ML estimates for materials that may not exist:

We ran ML-r2SCAN on InCuSr [P6̄2m] and found that its unscreened plasma frequency is 4.19 eV. We ran ML-r2SCAN on La6Cu3SiSb2 [R3m] and found that its bulk modulus is 55 GPa. When the (001) surface of YGa [Cmcm] is calculated with ML-r2SCAN, the surface energy γ is 1.31 J m-2. We ran ML-HSE06 on amorphous Si₀.₇₇Al₀.₁₄Y₀.₀₉O₁.₀₂₂N₀.₅₇₅ (remark: a learned potential made the glass) and found that its predicted electronic gap counting tail states is 4.56 eV.